Surrogate-model predictions

When SrNi2Ga5 (Immm) is calculated with ML-r²SCAN, quasi-harmonic to first order, the average linear CTE at 300 K (r2SCAN) is 15 ×10⁻⁶ K⁻¹.